Estimates, from a fitted model

Columns: ML-estimated thermal conductivity [W m⁻¹ K⁻¹]; ML-estimated ΔH_f [eV atom⁻¹]
ZrBa3 (space group Pm-3m): 6.2 0.11
HgAs: 1.38 0.02
AgMo3S4: 2.52 -0.64
Ti0.94S0.06O2: 4.73 -3.2
CdGe0.96Si0.04P2: 7.9 -0.18
Co2Fe2H2OF10: 2.46 -2.2
Si2Rh (space group Fddd): 33.7 -0.52
Cs2ZrTe3 (space group C2/m): 0.67 -1.2
AlS2 (space group Pnma): 4.45 -1.0
CrAg4P3S8: 0.56 -0.39
Si0.95Ge0.05O2: 4.72 -3.1
Sb4Ta7: 6.3 -0.22
Ga2Si2Se5 (space group Fm-3m): 1.75 -0.57
TbPdGe (space group F-43m): 11.5 -1.0
Sc0.32Yb1.68Si2O7: 3.97 -3.5
Cu2GeW3O13: 2.46 -1.9